{"compound": "Sr2NiNbO6", "space_group": "I4/m", "method": "ML-r2SCAN+U", "bulk elastic modulus [GPa]": 156}
{"compound": "PtLa on amorphous HfSiO4 with 7 O/nm² between them", "method": "ML-r²SCAN", "remark": "a learned potential made the glass", "ideal work of separation with unrelaxed surfaces [J m-2]": 2.25}
{"compound": "ScY2Ni", "space_group": "I4/mmm", "method": "ML-r²SCAN", "plasma energy ħω_p [eV]": 2.72}
{"compound": "ScCoO(AsO4)", "space_group": "P-1", "system": "(101) surface, from the bulk band edges", "method": "ML-r2SCAN+U", "valence band maximum below the vacuum level [eV]": 6.86}
{"compound": "amorphous Si-Zr-O-N (cation ratio Si:Zr = 79:21, N/(N+O) = 0.75)", "method": "ML-r2SCAN+rVV10", "remark": "a learned potential made the glass", "ΔE_form [eV atom⁻¹]": -1.62}
{"compound": "Cd(0001) on LiYF4(112) (scheelite structure)", "method": "ML-r2SCAN+rVV10 with HSE06 band edges", "Schottky barrier height for electrons [eV]": 3.64}
{"compound": "Mg2Be3Te5 (magnesium beryllium telluride)", "space_group": "P21", "method": "ML-HSE06", "estimated E_gap [eV]": 3.15}
{"compound": "NbAl3 on Ge(110)", "method": "ML-r2SCAN with HSE06 band edges", "remark": "this method failed a lab check", "Schottky barrier height for electrons [eV]": 0.48}
{"compound": "CaZnO2 (calcium zinc oxide)", "space_group": "C2/m", "system": "(110) surface, from the bulk band edges", "method": "ML-HSE06", "valence band maximum below the vacuum level [eV]": 5.69}
{"compound": "SrLa2Se4 (strontium lanthanum selenide)", "space_group": "Pnma", "method": "ML-r2SCAN+rVV10", "average electron effective mass [m₀]": 0.65}
{"compound": "amorphous Al0.67Hf0.17La0.16O0.49N0.73", "method": "ML-r2SCAN+rVV10", "remark": "a learned potential made the glass", "Young modulus [GPa]": 153}
{"compound": "Ni-Be-Sn compound NiBeSn", "space_group": "F-43m", "system": "(110) surface", "method": "ML-r²SCAN", "work function [eV]": 4.61}
{"compound": "trigonal SrZn2P2(10-11) contacted by rhombohedral Ni3Se2(10-11), coincidence cell 3", "method": "ML-r2SCAN+rVV10 with HSE06 band edges", "remark": "this method failed a lab check", "Schottky barrier height for electrons [eV]": 1.15}
{"compound": "K8Sr7Nb8PoSe32", "space_group": "P1", "method": "ML-r²SCAN", "bulk elastic modulus [GPa]": 20.2}
{"compound": "monoclinic SrGeO3(10-1) grown on rock-salt NbN(100)", "method": "ML-r2SCAN+rVV10", "remark": "this method failed a lab check", "W_sep [J m-2]": 1.09}
{"compound": "Hf2Ta7In3N9 (hafnium tantalum indium nitride)", "space_group": "P-3m1", "system": "(10-12) surface", "method": "an ML model of the study of adsorption in HSE06 (starting from r2SCAN's structures)", "hydrogen adsorption energy calculated with the HSE06 hybrid functional [eV]": -0.85}
{"compound": "cubic LaRh2(110) grown on defect chalcopyrite MgGa2Se4(100)", "method": "ML-r2SCAN+rVV10", "remark": "this method failed a lab check", "W_sep [J m-2]": 1.88}
{"compound": "amorphous Sn12Ge12Te53Se23", "method": "ML-r2SCAN+rVV10", "remark": "a learned potential made the glass", "Young modulus [GPa]": 19.9}
{"compound": "Na7TlCl8 (sodium thallium chloride)", "space_group": "Fm-3m", "method": "ML-r2SCAN+rVV10", "effective mass of a hole (m*h) [m₀]": 1.55}
{"compound": "amorphous S49Se51", "method": "an ML model of a learned potential", "ρ [g/cc]": 3.17}
{"compound": "La4GeN2", "space_group": "Cmcm", "system": "(010) surface", "method": "ML-r²SCAN", "surface energy σ [J m-2]": 0.73}
{"compound": "Ta3Sn/GaAs(001) metal-semiconductor junction", "method": "ML-r2SCAN with HSE06 band edges", "remark": "this method failed a lab check", "Schottky barrier height for electrons [eV]": 0.67}
{"compound": "Tl3ScS3", "space_group": "P21/m", "system": "(101) surface", "method": "ML-r2SCAN+rVV10", "surface energy σ [J m-2]": 0.28}
{"compound": "Mo-Ir-Al compound MoIr14Al", "space_group": "Cmmm", "system": "(131) surface", "method": "ML-RPBE", "DFT-RPBE adsorption energy E_ads of H [eV]": -0.45}